Learned estimates of DFT results for real and hypothetical materials.

Al2Ga2ReAg5O12 in C2/m was studied in ML-DFT (r2SCAN), where its CB1–CB2 separation equals 0.31 eV.
Ge3Te3P2H12N2O7 in P-1 was studied in ML-r2SCAN+rVV10, where its CB1–CB2 separation equals 0.33 eV.
Within ML-r2SCAN+rVV10, P10H11Cl4GaN2 in Cmc21 is found to have a CB1–CB2 separation of 0.01 eV.
Within ML-r2SCAN+rVV10, Sr2InGaTe5 in Cmc21 is found to have a CB1–CB2 separation of 0.14 eV.
Sr6AuIO14 in C2/m was studied in ML-DFT (r2SCAN), where its CB1–CB2 separation equals 0.98 eV.
Within ML-DFT (r2SCAN), SrBiO2Cl in I4mm is found to have a CB1–CB2 separation of 1.98 eV.
C4H7GaN8 in Ibam was studied in ML-r2SCAN+rVV10, where its CB1–CB2 separation equals 0.03 eV.
Within ML-DFT (r2SCAN), CaMg3ZrN4 in Cc is found to have a CB1–CB2 separation of 0.54 eV.
Within ML-r2SCAN+rVV10, Ge14H17N3O2 in P-1 is found to have a CB1–CB2 separation of 0.13 eV.
Within ML-r2SCAN+rVV10, Ba4BiSbBr2 in P2/m is found to have a CB1–CB2 separation of 0.18 eV.
Within ML-DFT (r2SCAN), Li5KF6 in C2/m is found to have a CB1–CB2 separation of 2.50 eV.
K2Sb3CO4F10 in P212121 was studied in ML-DFT (r2SCAN), where its CB1–CB2 separation equals 0.01 eV.
ordered Rb1.5Cs0.5Se in C2/c was studied in ML-r2SCAN+rVV10, where its CB1–CB2 separation equals 1.16 eV.
Fr4Tl2Te6S3 in Cc was studied in ML-r2SCAN+rVV10, where its CB1–CB2 separation equals 0.26 eV.
RbSb in P21/c was studied in ML-r2SCAN+rVV10, where its CB1–CB2 separation equals 0.09 eV.
NaCa2ReO6 in Fm-3m was studied in ML-DFT (r2SCAN), where its CB1–CB2 separation equals 0.40 eV.
Within ML-DFT (r2SCAN), Sr2AcSbO6 in Cm is found to have a CB1–CB2 separation of 1.33 eV.
NiSn2S4 in Cm was studied in ML-DFT (r2SCAN), where its CB1–CB2 separation equals 0.40 eV.
Within ML-DFT (r2SCAN), Mg3Sn2H10C2N6Cl6 in P-1 is found to have a CB1–CB2 separation of 0.20 eV.
O14H18Br2I2As2 in P-1 was studied in ML-r2SCAN+rVV10, where its CB1–CB2 separation equals 0.27 eV.
Within ML-r2SCAN+rVV10, Sr4SbSe2F in I4/mmm is found to have a CB1–CB2 separation of 0.09 eV.
Within ML-DFT (r2SCAN), Cs2BaTa2O7 in I4/mmm is found to have a CB1–CB2 separation of 0.04 eV.
Within ML-r2SCAN+rVV10, YbSbO3F6 in P21/c is found to have a CB1–CB2 separation of 0.01 eV.
Sr2SnSbP in P21/m was studied in ML-r2SCAN+rVV10, where its CB1–CB2 separation equals 0.49 eV.